ML estimates (not simulated directly):

## RaTcO<sub>3</sub> (P6<sub>3</sub>/mmc), v<sub>O</sub><sup>0</sup>
ML-DFT (r2SCAN) results
total magnetic moment change ΔM upon vacancy formation: 0.00 μ_B

## ZrCrSi<sub>2</sub> (Immm)
ML-DFT (r2SCAN) results
resistivity–mean free path product (ρλ): 35 ×10⁻¹⁶ Ω m²